Predictions of a model fitted to DFT for possibly hypothetical materials:

With an ML model of a dielectric-dependent hybrid+SOC, we obtain for BaTiO3/BaHf0.25Ge0.75O3 on SrHfO3(001) (remark: this method failed a lab check) a conduction band offset of BaHf₀.₂₅Ge₀.₇₅O₃ with respect to BaTiO₃ of -0.12 eV. Calculations on non-crystalline Si₀.₈₆Fe₀.₁₄ (mass density 1.812 g cm⁻³) with ML-r2SCAN+rVV10 (remark: a learned potential made the glass) yield a formation energy of 0.31 eV/atom. With ML-r2SCAN, we obtain for monoclinic CsBa₄Ta₆PO₂₂ [C2/m] an electron band mass of 1.01 m_0. Calculations on a missing N atom (v_N) in orthorhombic Mg₂AsN₃ [Cmc2₁] with ML-HSE06 (remark: further charges may be stable) yield a (+1/0) defect level above the top of the valence band of 2.91 eV.